Surrogate-model predictions

[ML-estimated r2SCAN+rVV10] PtS2(0001) (P-3m1) with a TiRu(110) (Pm-3m) overlayer (remark: this method failed a lab check: work of separation): work of separation per unit area = 2.54 J/m2
[ML-estimated r2SCAN+rVV10] Fm-3m PaAs(100) on P-3m1 MgBe2N2(10-11) (remark: this method failed a lab check: work of separation): work of separation per unit area = 0.62 J/m2
[ML-estimated r2SCAN+rVV10] LuRh2(110) (Fd-3m) with a Rh(111) (Fm-3m) overlayer: work of separation per unit area = 4.21 J/m2
[ML-estimated r2SCAN+rVV10] ZrSi(111) (Cmcm) with a LuS(100) (Fm-3m) overlayer: work of separation per unit area = 1.49 J/m2
[ML-estimated r2SCAN+rVV10] SnSe(111) (Cmcm) with a Rb2PbCl6(110) (Fm-3m) overlayer: work of separation per unit area = 0.37 J/m2
[ML-estimated r2SCAN+rVV10] Sb2Te(0001) (P-3m1) with a ZrGe2(021) (Cmcm) overlayer: work of separation per unit area = 0.74 J/m2
[ML-estimated r2SCAN+rVV10] Zr(10-10) (P6_3/mmc) with an Os(0001) (P6_3/mmc) overlayer: work of separation per unit area = 5.19 J/m2
[ML-estimated r2SCAN+rVV10] KTbS2(10-14) (R-3m) with a Pb2ZrTiO6(110) (I4mm) [perovskite (100)] overlayer: work of separation per unit area = 1.41 J/m2
[ML-estimated r2SCAN+rVV10] Cu(001) coating on Mo2N(101) (remark: this method has passed no lab check, and failed one on pairs that react): interface separation energy = 3.07 J/m2
[ML-estimated r2SCAN+rVV10] AlPO4(10-10) (P3_121) with a CuSe2(010) (Pnnm) overlayer (remark: this method failed a lab check: work of separation): work of separation per unit area = 0.39 J/m2
[ML-estimated r2SCAN+rVV10] SrMg2Bi2(0001) (P-3m1) with a BaCu2S2(001) (Pnma) overlayer: work of separation per unit area = 1.18 J/m2
[ML-estimated r2SCAN+rVV10] P42/mnm MoO2(001) on Pm-3m LaPb3(111): work of separation per unit area = 1.4 J/m2
[ML-estimated r2SCAN+rVV10] ScPt(110) (Pm-3m) with an Ir2P(111) (Fm-3m) overlayer: work of separation per unit area = 3.47 J/m2
[ML-estimated r2SCAN+rVV10] TaTe4(100) (P4/mcc) with a ScB2(11-20) (P6/mmm) overlayer: work of separation per unit area = 1.35 J/m2
[ML-estimated r2SCAN+rVV10] R-3m CdCN2(01-12) on P-3m1 SrMg2As2(10-11): work of separation per unit area = 0.8 J/m2
[ML-estimated r2SCAN+rVV10] R3m KBrO3(11-20) on P42/nmc HfO2(101): work of separation per unit area = 0.59 J/m2
[ML-estimated r2SCAN+rVV10] P63/mmc Ti2AlC(0001) on P-3m1 CaZn2P2(10-11) (remark: this method failed a lab check: work of separation): work of separation per unit area = 2.29 J/m2
[ML-estimated r2SCAN+rVV10] InGaP2(001) (P-4m2) [zincblende (100)] with a TiC(100) (Fm-3m) overlayer (remark: this method failed a lab check: work of separation): work of separation per unit area = 1.23 J/m2
[ML-estimated r2SCAN+rVV10] TaIr3(100) (Pm-3m) with a Ni3Si(100) (Pm-3m) overlayer: work of separation per unit area = 5.7 J/m2
[ML-estimated r2SCAN+rVV10] SrSi6N8(100) (Imm2) with a MgTa2O6(100) (P4_2/mnm) overlayer: work of separation per unit area = 3.17 J/m2
[ML-estimated r2SCAN+rVV10] PrBr3(11-20) (P6_3/m) with a SrPd5(0001) (P6/mmm) overlayer (remark: this method failed a lab check: work of separation): work of separation per unit area = 0.67 J/m2
[ML-estimated r2SCAN+rVV10] ZrS(001) (P4/nmm) with an Ir2P(110) (Fm-3m) overlayer: work of separation per unit area = 1.77 J/m2
[ML-estimated r2SCAN+rVV10] KSmS2(10-14) (R-3m) with a Zr(0001) (P6_3/mmc) overlayer (remark: this method failed a lab check: work of separation): work of separation per unit area = 1.52 J/m2
[ML-estimated r2SCAN+rVV10] R-3 ZnTiO3(0001) on P63/mmc LiNbO2(0001): work of separation per unit area = 1.79 J/m2
[ML-estimated r2SCAN+rVV10] SrTiO3(110) (Pm-3m) with a NaI(110) (Fm-3m) overlayer: work of separation per unit area = 0.46 J/m2
[ML-estimated r2SCAN+rVV10] Ag(001) coating on MgTiO3(0001) (remark: this method failed a lab check: a work of adhesion's change between two substrates): interface separation energy = 0.73 J/m2
[ML-estimated r2SCAN+rVV10] Rb2PtCl6(111) (Fm-3m) with a RbTmO2(0001) (R-3m) overlayer: work of separation per unit area = 0.48 J/m2
[ML-estimated r2SCAN+rVV10] Ga2Se3(010) (Cc) with a ZnSnP2(100) (I-42d) overlayer: work of separation per unit area = 0.73 J/m2
[ML-estimated r2SCAN+rVV10] Se(10-10) (P3_121) with a Pd4S(100) (P-42_1c) overlayer (remark: this method failed a lab check: work of separation): work of separation per unit area = 1.99 J/m2
[ML-estimated r2SCAN+rVV10] Im-3m Fe(110) on Pm-3m TlCl(110) (remark: this method failed a lab check: work of separation): work of separation per unit area = 1.08 J/m2
[ML-estimated r2SCAN+rVV10] Ni(111) (Fm-3m) with an Ir(111) (Fm-3m) overlayer: work of separation per unit area = 4.88 J/m2
[ML-estimated r2SCAN+rVV10] Fm-3m Cu(111) on R-3m AgScO2(0001) (remark: this method failed a lab check: work of separation): work of separation per unit area = 1.93 J/m2